Estimates, from a fitted model

Columns: ML-estimated bulk modulus [gigapascals]; ML-estimated shear modulus [GPa]; ML-estimated Debye temperature [K]; ML-estimated average atomic volume [Å³]
Ta$_{5}$ZrB$_{6}$, 278, 210, 588, 11.49
RuAu$_{2}$, 198, 56, 237, 15.74
CH4N2Se (space group Pnma), 8.4, 4.1, 204, 11.91
FeBiSe$_{2}$S, 41.1, 19, 187, 23.3
MnPbF$_{6}$, 48.0, 22, 251, 12.88
Ti2RhC, 198, 90, 482, 12.85
bismuth arsenide (BiAs), 44.3, 21, 173, 28.1
K$_{2}$Ca$_{3}$Be$_{2}$Si$_{3}$O$_{12}$, 91, 53, 583, 12.24
Tm2Pd2O7, 207, 90, 438, 11.44
Mo$_{0.4}$CW$_{0.6}$, 386, 290, 693, 10.31
Er2H4Se3O12, 49.3, 24, 313, 12.42
KAl(HPO3)2, 40.7, 29, 457, 12.23
Ba$_{0.92}$Ni$_{4}$Sb$_{10.91}$Sn$_{1.09}$, 78, 43, 255, 23.5
Li$_{3}$CaTe$_{2}$Cl$_{3}$O$_{17}$, 33.0, 18, 319, 13.74
Pr2WSe6, 59, 25, 207, 24.9
Sb$_{2}$Mo$_{3}$O$_{12}$ (space group P2$_{1}$/c), 40.9, 24, 293, 14.39